Machine-learning estimates for possibly hypothetical materials:

Compound; Space group; Theory; Shear modulus μ [GPa]
Fe2 In3 Mn1 O9; No. 63; ML-r2SCAN+U; 75